## Pbcn W2C(111) on P-3m1 Ba3MgNb2O9(11-20)
ML-r2SCAN+rVV10 with HSE06 band edges results
remark: this method failed a lab check
Φ_Bn: 0.30 eV

## amorphous calcium silicon lanthanum zirconium oxide (Ca0.45Si0.2La0.2Zr0.15O1.45)
ML-r2SCAN meta-GGA results
remark: a learned potential made the glass
static relative permittivity ε_r: 15.5

## R-3c LaAlO3(01-12) grown on P63mc Ru7B3(10-10)
ML-r2SCAN+rVV10 results
remark: this method failed a lab check
separation work: 2.28 J m-2

## CoO6RuSc2 (space group P21/c)
ML-HSE06 hybrid DFT results
electronic dielectric constant: 5.65